A fitted model's guesses for possibly hypothetical materials (not first-principles results):

We ran ML-r2SCAN+rVV10 on amorphous aluminum strontium hafnium lutetium oxynitride (Sr/(Al+Sr+Hf+Lu) = 0.37, Hf/(Al+Sr+Hf+Lu) = 0.11, Lu/(Al+Sr+Hf+Lu) = 0.1, N/(N+O) = 0.28) (remark: a learned potential made the glass) and found that its density is 5.08 g/cm³.
We ran ML-r2SCAN+rVV10 on a-Si0.78Al0.11Sn0.11O0.56N0.92 (remark: a learned potential made the glass) and found that its density is 3.34 g/cm³.
We ran ML-r2SCAN+rVV10 on amorphous Bi63Ta37 oxide (remark: a learned potential made the glass) and found that its density is 8.45 g/cm³.
When amorphous Ni67Y22Fe11 is calculated with ML-r²SCAN (remark: a learned potential made the glass), the density is 7.40 g/cm³.
We ran ML-r2SCAN+rVV10 on a-TiO2–SnO2–La2O3 (65.9 mol% TiO2, 24.2 mol% SnO2, 9.9 mol% La2O3) (remark: a learned potential made the glass) and found that its density is 5.07 g/cm³.
When Fe77Ga10Si13 metallic glass (at.%) is calculated with ML-r²SCAN (remark: a learned potential made the glass), the density is 7.27 g/cm³.
We ran ML-r2SCAN+rVV10 on a-HfO2–Y2O3–Al2O3 (83 mol% HfO2, 9.4 mol% Y2O3, 7.6 mol% Al2O3) (remark: a learned potential made the glass) and found that its density is 8.21 g/cm³.
We ran ML-r2SCAN+rVV10 on a-As22Sb21Se57 (at.%) (remark: a learned potential made the glass) and found that its density is 4.86 g/cm³.
We ran ML-r2SCAN+rVV10 on amorphous Ga95P5 oxide (remark: a learned potential made the glass) and found that its density is 5.03 g/cm³.
We ran ML-r2SCAN+rVV10 on amorphous Hf53La38Si9 oxide (remark: a learned potential made the glass) and found that its density is 7.54 g/cm³.
We ran ML-r2SCAN+rVV10 on a-SnO2–HfO2–In2O3–Al2O3 (51.2 mol% SnO2, 26.8 mol% HfO2, 11.6 mol% In2O3, 10.4 mol% Al2O3) (remark: a learned potential made the glass) and found that its density is 6.88 g/cm³.
When a-HfO2–Y2O3–Al2O3 (68.4 mol% HfO2, 26.3 mol% Y2O3, 5.3 mol% Al2O3) is calculated with ML-r2SCAN+rVV10 (remark: a learned potential made the glass), the density is 7.40 g/cm³.
When a-SnO2–WO3–HfO2–In2O3 (61.1 mol% SnO2, 19.7 mol% WO3, 15.5 mol% HfO2, 3.6 mol% In2O3) is calculated with ML-r2SCAN+rVV10 (remark: a learned potential made the glass), the density is 6.98 g/cm³.
We ran ML-r2SCAN+rVV10 on a-ZrO2-SiO2 (molar ratio 84:16) (remark: a learned potential made the glass) and found that its density is 5.02 g/cm³.
When amorphous Co54Fe20P18Ni8 is calculated with ML-r²SCAN (remark: a learned potential made the glass), the density is 7.96 g/cm³.
When a-In2O3–SnO2–Lu2O3 (45.3 mol% In2O3, 43.8 mol% SnO2, 10.9 mol% Lu2O3) is calculated with ML-r2SCAN+rVV10 (remark: a learned potential made the glass), the density is 7.16 g/cm³.